TiN (001)/NaCl (110) interface by ML-r2SCAN+rVV10 with HSE06 band edges => n-SBH 1.59 eV
Ta (110)/LiF (110) interface by ML-r2SCAN+rVV10 with HSE06 band edges => n-SBH 4.87 eV
Sb (0001)/TiO2-terminated BaTiO3 (001) interface by ML-r2SCAN+rVV10 with HSE06 band edges => n-SBH 0.55 eV
Sb (0001)/LiCl (110) interface by ML-r2SCAN+rVV10 with HSE06 band edges => n-SBH 4.32 eV
Os (0001)/SrMoO4 (112) interface by ML-r2SCAN+rVV10 with HSE06 band edges => n-SBH 1.23 eV
Pd (001)/ZnTiO3 (0001) interface by ML-r2SCAN+rVV10 with HSE06 band edges => n-SBH 2.43 eV
CuZn (110)/BaF2 (111) interface by ML-r2SCAN+rVV10 with HSE06 band edges => n-SBH 3.46 eV
Ti(0001) on Ta3N5(110) (pseudobrookite structure) by ML-r2SCAN+rVV10 with HSE06 band edges => n-SBH 0.25 eV